Estimates, from a fitted model

Columns: ML-estimated highest phonon frequency [cm⁻¹]; ML-estimated melting temperature [K]; ML-estimated Debye temperature [kelvin]
LiYS2 (space group R-3m, #166) | 328, 1796, 354
RbSe3 | 253, 637, 154
Pb3PO4F3 | 1063, 1060, 207
HfAsI3F6 | 671, 596, 143
Ir3Se | 265, 1742, 258
CaAlGeH | 1210, 1055, 388
FePdO2 (space group R-3m, #166) | 682, 1697, 430
CoP2Se4 | 443, 791, 192
VAsO4 | 954, 1184, 436
K7O | 210, 470, 115
Mg0.994Cr4.39Al0.003O1.611 | 490, 1831, 517
CsEu2S3 | 234, 1714, 212
BeH11K2Mn | 2125, 631, 375
Ga4CoPdS8 | 426, 1281, 289
ClBr (space group Cmc21, #36) | 416, 215, 128
Sm0.44Sr0.56MnO3 | 659, 1951, 503
Ce1.97Sm0.03SeF4 | 427, 1722, 316
KTl2F3 | 270, 686, 157
K3Bi0.96Cr0.04Te3 | 174, 898, 132
Li2Ni(WP4)2 | 485, 1338, 424
K3Co3Ag2S7 | 393, 1012, 216
Ga0.27Ge0.73 | 261, 579, 310
Ca0.89Eu0.11B6 | 1304, 2547, 792
Dy2ZnS4 | 351, 1762, 275